At the ML-r2SCAN+rVV10 level, tetragonal PbTiO$_3$(210) covered by tetragonal AgInSe$_2$(101) (remark: this method failed a lab check) shows a work of separation W$_{sep}$ of 0.8 J/m².
According to ML-r2SCAN+rVV10, I41/a BaMoO4(001) on P63/mmc WSe2(0001) (remark: this method failed a lab check) has a work of separation W$_{sep}$ of 0.3 J/m².
According to ML-r2SCAN+rVV10, cubic ScAl$_3$(100) covered by rhombohedral AgScO$_2$(01$\bar{1}$2) (remark: this method failed a lab check) has a work of separation W$_{sep}$ of 2.1 J/m².
According to ML-r2SCAN+rVV10, cubic Laves phase MgCu$_2$(111) covered by hexagonal Ru(0001) (remark: this method failed a lab check) has a work of separation W$_{sep}$ of 4.0 J/m².